- Sc2TiPtN in P4/mmm: ML-DFT-r2SCAN cohesive energy 6.1 eV per atom
- SrPd(SeO3)2 in C2/c, at 300 K: ML-DFT-r2SCAN frequency at which the normalised accumulated lattice thermal conductivity reaches 50% 45 cm⁻¹